ML estimates for possibly hypothetical materials.

Crystal	Theory	Remark	Result
BiGaO3/Ca0.5Pb0.5Sn0.5Ti0.5O3 on NdGaO3(001)	an ML model of a dielectric-dependent hybrid + spin-orbit coupling	this method failed a lab check	VBO (BiGaO3 − Ca0.5Pb0.5Sn0.5Ti0.5O3) -0.22 eV
β-In2O3/β-Al0.5Ga1.5O3 on β-Al0.5In0.5GaO3(−201)	an ML model of a dielectric-dependent hybrid + spin-orbit coupling	this method failed a lab check	VBO (β-In2O3 − β-Al0.5Ga1.5O3) 0.51 eV
La0.5Bi0.5ScO3/KTaO3 on KTaO3(001)	an ML model of a dielectric-dependent hybrid + spin-orbit coupling	this method failed a lab check	VBO (La0.5Bi0.5ScO3 − KTaO3) 0.98 eV
LaxY1−xInO3 (x = 0.5)–BaSnO3 heterointerface on a (001) SrHf0.5Ge0.5O3 substrate	an ML model of a dielectric-dependent hybrid + spin-orbit coupling	this method failed a lab check	VBO (La0.5Y0.5InO3 − BaSnO3) 0.83 eV